compound  space group  theory  average linear thermal expansion coefficient at 300 K [10⁻⁶/K]
HgCu2SiS4  I-42m  ML-DFT (r2SCAN)  10